Estimates, from a fitted model

# ML-estimated linear coefficient of thermal expansion [10⁻⁶ K⁻¹]; ML-estimated compression modulus [GPa]; ML-estimated highest phonon frequency [cm-1]
YHo3O6, 8.3 149 616
Co0.22Mg0.78O, 11.8 162 542
Mn0.28Zn0.72O, 5.6 133 561
K6C2O7, 27.7 34.5 1336